Output of a DFT surrogate for known or invented materials:

With ML-r2SCAN+rVV10, we obtain for amorphous Sb52In28Te14Se6 (remark: a learned potential made the glass) a formation energy of -0.07 eV/atom.

Calculations on amorphous HfO2-Al2O3-La2O3 (24.2 mol% Al2O3 and 3.2 mol% La2O3, balance HfO2) with ML-r2SCAN+rVV10 (remark: a learned potential made the glass) yield a formation energy of -3.57 eV/atom.

With ML-r2SCAN+rVV10, we obtain for amorphous SiO2-K2O-ZrO2-GeO2 (18.1 mol% ZrO2, 13 mol% K2O and 10.2 mol% GeO2, balance SiO2) (remark: a learned potential made the glass) a formation energy of -2.89 eV/atom.

With ML-r2SCAN+rVV10, we obtain for amorphous Al59Si41 oxynitride with 18% N (remark: a learned potential made the glass) a formation energy of -2.71 eV/atom.

With ML-r2SCAN+rVV10, we obtain for amorphous ZrO2-Y2O3-Bi2O3 (22.2 mol% Y2O3 and 16.7 mol% Bi2O3, balance ZrO2) (remark: a learned potential made the glass) a formation energy of -3.22 eV/atom.

Calculations on amorphous Ta2O5-doped TiO2 (7 mol% Ta2O5) with ML-r2SCAN+rVV10 (remark: a learned potential made the glass) yield a formation energy of -3.25 eV/atom.

With ML-r2SCAN+rVV10, we obtain for amorphous Ga95Ge5 oxide (remark: a learned potential made the glass) a formation energy of -1.99 eV/atom.

With ML-r2SCAN+rVV10, we obtain for amorphous Al2O3-SiO2-ZrO2 (35.1 mol% Al2O3 and 16.2 mol% ZrO2, balance SiO2) (remark: a learned potential made the glass) a formation energy of -3.15 eV/atom.

With ML-r2SCAN+rVV10, we obtain for amorphous SiO2-B2O3-TiO2 (20.6 mol% TiO2 and 14.3 mol% B2O3, balance SiO2) (remark: a learned potential made the glass) a formation energy of -2.92 eV/atom.

With ML-DFT-r2SCAN, we obtain for amorphous Mo59Co32Ba9 (remark: a learned potential made the glass) a formation energy of 0.38 eV/atom.

Calculations on amorphous Ge26Se24Te50 with ML-r2SCAN+rVV10 (remark: a learned potential made the glass) yield a formation energy of -0.02 eV/atom.

Calculations on amorphous K2O/Ta2O5-doped HfO2 (14.1 mol% K2O and 3.5 mol% Ta2O5) with ML-r2SCAN+rVV10 (remark: a learned potential made the glass) yield a formation energy of -3.48 eV/atom.